ML-r2SCAN with HSE06's shift gives glassy SiO2-Al2O3-GeO2-TiO2 (17.4 mol% GeO2, 13 mol% TiO2 and 8.7 mol% Al2O3, balance SiO2) (remark: a learned potential made the glass; this method failed a lab check) a predicted Tauc gap of 4.78 eV. ML-r2SCAN+rVV10 predicts that tetragonal FrSH [I4/m] (at a temperature of 300 K) has an isotopically pure lattice thermal conductivity of 0.95 W/(m K).